ZrTaAlC (space group P6̄m2, No. 187), (0001) face by ML-r²SCAN => ΔE_ads(CO) at the r²SCAN level -3.32 eV
Zn2Os12P7 (space group P-6) by ML-r²SCAN => shear modulus G 116 GPa
ReAu₅As₆Sn₆ (space group P3̄, No. 147) by ML-r²SCAN => shear modulus G 29.8 GPa
Tl₄HfS₄ (space group P1̄, No. 2) by ML-r2SCAN+rVV10 => predicted band gap Eg 1.84 eV
zinc-blende BeTe, point defect N_{Te} by ML-HSE (remark: further charges may be stable) => (0/-) thermodynamic transition level above the valence band edge 0.08 eV
Ca2MgSb2 (space group P63/m) by ML-HSE => predicted band gap Eg 1.32 eV
wurtz-stannite Ag₂CdSiS₄, at 300 K by ML-r2SCAN+rVV10 => phonon thermal conductivity of the isotopically pure crystal 0.70 W/mK
a-SiO₂–Sc₂O₃–La₂O₃–MgO (65.4 mol% SiO₂, 17 mol% Sc₂O₃, 8.8 mol% La₂O₃, 8.8 mol% MgO) by ML-r²SCAN (remark: a learned potential made the glass) => energy of formation (E_form) -3.25 eV/atom